Ni9CuSb2 [P4/mmm] / ML-DFT (r2SCAN) / shear modulus: 83 GPa